These calculated values have been blurred a little, so none is exact

Formula  System  Functional  Remark  Binding energy (positive if they attract) (Fermi level at the host's own trapped hole's level) [eV]
m-hafnium oxide  (Mg_{Hf}–Ba_{Hf}) defect complex  approximate HSE06 hybrid DFT  the host may rearrange around Ba_Hf–Mg_Hf(0); the host may rearrange around Ba_Hf(+1); a lower state of Ba_Hf(+1) may be missing; the host may rearrange around Mg_Hf(+2)  0.55